Estimated by a model fitted to DFT

[ML-r2SCAN+rVV10] Pt3Sn(111) on KMgF3(110) (cubic perovskite structure) (remark: this method failed a lab check: a work of adhesion's change between two substrates): work of separation = 0.5 J/m²
[ML-r2SCAN+rVV10] hexagonal BaAg5(11-21)/hexagonal zirconium(0001) interface: work of separation = 2.4 J/m²
[ML-r2SCAN+rVV10] cubic lanthanum monoselenide (100)/tetragonal chromium dioxide (100) interface: work of separation = 2.9 J/m²
[ML-r2SCAN+rVV10] tetragonal niobium phosphide (103)/oP10-CrB4(100) interface: work of separation = 3.7 J/m²
[ML-r2SCAN+rVV10] cubic AuZn(110)/cubic lanthanum monoselenide (100) interface: work of separation = 1.6 J/m²
[ML-r2SCAN+rVV10] fcc platinum(100)/orthorhombic Na2PtO2(010) interface (remark: this method failed a lab check: work of separation): work of separation = 1.7 J/m²
[ML-r2SCAN+rVV10] Ga(010) on TiO2-ended SrTiO3(001) (cubic perovskite structure) (remark: this method failed a lab check: a work of adhesion's change between two substrates): work of separation = 0.8 J/m²
[ML-r2SCAN+rVV10] tetragonal tellurium dioxide (100)/cubic lead telluride (111) interface: work of separation = 0.8 J/m²
[ML-r2SCAN+rVV10] antifluorite dirhodium phosphide (100)/anti-ThCr2Si2-type La2BiO2(103) interface: work of separation = 2.4 J/m²
[ML-r2SCAN+rVV10] tetragonal Nb5Se4(110)/orthorhombic Ba2ZnBi2(010) interface (remark: this method failed a lab check: work of separation): work of separation = 0.6 J/m²
[ML-r2SCAN+rVV10] orthorhombic dimolybdenum carbide (101)/tetragonal CoPt(101) interface: work of separation = 3.7 J/m²
[ML-r2SCAN+rVV10] antimony(0001)/SnO2-terminated barium stannate (001) (cubic perovskite type) interface (remark: this method failed a lab check: a work of adhesion's change between two substrates): work of separation = 0.6 J/m²
[ML-r2SCAN+rVV10] Pnma PtGe(001) on Im-3m K(100): work of separation = 1.3 J/m²
[ML-r2SCAN+rVV10] PbFCl-type barium hydride bromide (001)/cubic barium stannate (100) interface: work of separation = 0.5 J/m²
[ML-r2SCAN+rVV10] P3121 Se(10-10) on P63mc AlN(10-10): work of separation = 0.7 J/m²
[ML-r2SCAN+rVV10] zirconium(0001)/silica(110) (rutile structure) interface (remark: this method failed a lab check: a work of adhesion's change between two substrates): work of separation = 2.3 J/m²
[ML-r2SCAN+rVV10] rhombohedral Bi4Se3(0001)/cubic lanthanum monoselenide (100) interface: work of separation = 0.9 J/m²
[ML-r2SCAN+rVV10] Pm-3m TiIr3(111) on P212121 BaSiO3(001) (remark: this method failed a lab check: work of separation): work of separation = 1.2 J/m²
[ML-r2SCAN+rVV10] cubic lanthanum monoselenide (100)/cubic gallium antimonide (100) interface (remark: this method failed a lab check: work of separation): work of separation = 1.5 J/m²
[ML-r2SCAN+rVV10] orthorhombic copper germanium telluride (101)/orthorhombic Cu2SnTe3(101) interface: work of separation = 0.8 J/m²
[ML-r2SCAN+rVV10] β′-NbRu(110)/tetragonal zirconium trialuminide (001) interface: work of separation = 3.9 J/m²
[ML-r2SCAN+rVV10] CrB-type tantalum monoboride (111)/cubic MgPd(110) interface: work of separation = 3.1 J/m²
[ML-r2SCAN+rVV10] cubic TiPtSn(110)/orthorhombic rhodium(III) sulfide (010) interface: work of separation = 2.9 J/m²
[ML-r2SCAN+rVV10] orthorhombic silver copper sulfide (001)/fluorite calcium fluoride (111) interface: work of separation = 0.4 J/m²